Estimates only: a machine-learned model predicted what each named method would give, and no value below is a calculation or measurement. Some random noise has been added.

Based on ML-HSE06, the neutral-pair binding energy (positive when the pair is more stable than its separate neutral parts) for an interstitial B atom as a nearest neighbour of one W atom in an interstitial position in SiGe is estimated at 1.9 eV.
In the case of the Ru interstitial directly beside a single Pd atom replacing Ge in Ge, the binding energy (separated minus paired, all defects neutral) from ML-HSE06 is 1.3 eV.
The ML-HSE06 value of the defect-defect binding energy for SiGe (F-43m) containing Mg substituting for Ge and W occupying one Si site as nearest neighbours (remark: all defects neutral) is about 1.9 eV.
The ML-r2SCAN result for the bulk-to-interface transfer energy (dopant energy at the best interface site minus that in the semiconductor) of the Sb-on-Si substitution at the interface of Ni3Ge (Cu3Au type) on Si(001) (remark: an idealized interface) is -1.0 eV.
The ML-HSE06 defect-defect binding energy for the nearest-neighbour configuration of Ni substituting for Ge and the S-on-Ge substitution in Ge (Fd-3m) (remark: all defects neutral) is 2.0 eV.
Question: For NiAl(110) deposited over N at an areal density of 11.5 nm^-2 on FeB-type TiB(101) (remark: not checked against measurements), what is the work of adhesion (energy per area to part the interface into relaxed surfaces, leaving the impurity where the energy is lower) in ML-r2SCAN? Answer: 2.0 J/m2.
The predicted relaxed work of separation (cost per unit area of detaching the film, with the impurity on the more favourable face) for B-ended TaB2(0001) (aluminium diboride structure) covered first with Mg at 13.9 atoms per nm² and then with Al(111) (remark: this method has passed no lab check, and failed one on pairs that react), using ML-r2SCAN+rVV10, is 2.12 J/m2.
For the interstitial trapping energy (energy before capture minus energy after, neutral charge states throughout) for an extra Cr atom between lattice sites attached to the Al2V complex in Ge (Fd-3m), the ML-HSE06 value is about 3.0 eV.
[ML-HSE06] The pair stabilization energy (energy saved by combining two neutral defects into a neutral complex) for Br at a site normally held by O and the Cl-on-O substitution side by side in Sc2O3 is -0.13 eV.
